Properties predicted by machine learning:

When the (112) surface of tetragonal CaB₃Mo₄Rh [I4/mcm, no. 140] is calculated with an ML model of the study of adsorption in HSE06 (starting from r²SCAN's structures), the DFT-HSE06 adsorption energy of atomic fluorine is -2.1 eV. When the (012) surface of monoclinic SmYGe₂Pd₆Au₆ [P2₁/m, no. 11] is calculated with ML-r2SCAN meta-GGA, the r2SCAN-calculated hydrogen adsorption energy ΔE_H is -0.4 eV. When the (010) surface of monoclinic Ta₃Li₂N₅ [C2/m, no. 12] is calculated with ML-r2SCAN meta-GGA, the r2SCAN-calculated fluorine adsorption energy ΔE_F is -2.3 eV. When the (001) surface of monoclinic Cr₇Rb₃O₁₂ [C2/m, no. 12] is calculated with ML-RPBE, the RPBE adsorption energy of H is 0.0 eV. We ran an ML model of the study of adsorption in HSE06+D4 (starting from r²SCAN's structures) on the (10-10) surface of CaBi3 [P63/mmc] and found that its E_ads(S) from HSE06+D4 is -0.7 eV. We ran ML-BEEF-vdW, on RPBE's structures on the (101̄) surface of monoclinic Mg₃Se₂S [C2, no. 5] and found that its ΔE_ads of O* (DFT, BEEF-vdW) is 1.2 eV. When the (112̄1) surface of hexagonal Ru₃BaGe₂ [P6/mmm, no. 191] is calculated with ML-BEEF-vdW, on RPBE's structures, the CO adsorption energy (BEEF-vdW) is -2.4 eV. When the (131) surface of orthorhombic Sn₃NiCa [Cmmm, no. 65] is calculated with ML-RPBE, the RPBE adsorption energy of O is -0.3 eV. When the (022̄7) surface of rhombohedral ZnCo₂C [R3̄m, no. 166] is calculated with an ML model of the study of adsorption in HSE06 (starting from r²SCAN's structures), the DFT-HSE06 adsorption energy of atomic hydrogen is -0.6 eV. When the (0001) surface of trigonal S₂NH₂ [P3̄m1, no. 164] is calculated with ML-r2SCAN meta-GGA, the r2SCAN-calculated oxygen adsorption energy ΔE_O is 1.9 eV. We ran an ML model of the study of adsorption in HSE06+D4 (starting from r²SCAN's structures) on the (110) surface of orthorhombic Rb₂Se₃ [Cmc2₁, no. 36] and found that its E_ads(N) from HSE06+D4 is 2.0 eV. We ran ML-RPBE on the (113) surface of orthorhombic FeMo₃B₇ [Cmcm, no. 63] and found that its RPBE adsorption energy of O is -0.7 eV.